formula; space group; system; theory; remark; result
Al27Ca2N3O38; P1; O_i defect, growth conditions giving the lowest defect formation energy; ML-r²SCAN with HSE06 band edges; further charges may be stable; formation energy with Fermi level in mid gap 5.13 eV
ordered Sr0.5Ca0.5Cu; R3m; -; ML-r²SCAN+rVV10; -; shear modulus 12.5 GPa
CoHfNaSe3; P21/m; -; ML-DFT-r2SCAN; -; formation energy -1.17 eV per atom
Al2C4GeMn9(110) surface; P-43m; -; ML-DFT-r2SCAN; -; surface energy 1.80 J/m²
AlKSe2; C2/c; -; ML-r²SCAN+rVV10; -; hole mass 1.48 m_e
RbPaOCl4; C2/m; -; ML-r²SCAN+rVV10; -; hole mass 3.06 m_e
Rh; -; Ni as a dilute alloying solute; ML-DFT-r2SCAN; -; heat of solution from its element 0.16 eV
CdLu–a-HfO2 interface; -; -; ML-DFT-r2SCAN; a learned potential made the glass; unrelaxed work of separation 3.16 J/m²
I4/mmm In(110)/Pm-3m MgAu(111) interface; -; -; ML-r²SCAN+rVV10; this method failed a lab check; work of separation 1.62 J/m²
a-Sc0.8Zr0.2O1.6/1L WSe2 gate stack; -; -; ML-r²SCAN with hybrid band edges; "a learned potential made the glass; this method failed a lab check"; electron barrier 1.85 eV
MoPt2Si3 on CdS(10-10); -; -; ML-r²SCAN with HSE06 band edges; this method failed a lab check; electron barrier 0.37 eV
AlSe; P63/mmc; V_Se^0 defect, in the selenium-rich limit; ML-r²SCAN+rVV10; -; formation energy 3.78 eV
melt-quenched amorphous Si0.61Ta0.35Y0.04O1.1N0.7; -; -; ML-DFT-r2SCAN; a learned potential made the glass; formation energy -2.12 eV/atom
amorphous Ta65Si27C8 at 2.234 g/cm³; -; -; ML-r²SCAN+rVV10; a learned potential made the glass; formation energy -0.15 eV/atom
La3AlO6; Cmc21; Dy on Al's site, in the growth that favours it most; ML-r²SCAN with HSE06 band edges; further charges may be stable; formation energy with Fermi level in mid gap 1.10 eV
Ge5Si11; Cm; Ga on Ge's site, in the growth that favours it most; ML-r²SCAN with HSE06 band edges; further charges may be stable; formation energy with Fermi level in mid gap 0.20 eV